Calculated results with some random noise added

{"compound": "wurtzite GaN", "system": "Li on Ga's site next to interstitial F", "method": "approximate HSE06", "remark": "Li_Ga–F_i can rearrange into a lower defect", "transition level above valence band (-1/-2) [eV]": 2.21}
{"compound": "alpha-quartz SiO2", "space_group": "P3221", "system": "B on Si's site next to P on Si's site", "method": "approximate HSE06", "location of ε(+1/0) above the valence band edge [eV]": 0.92}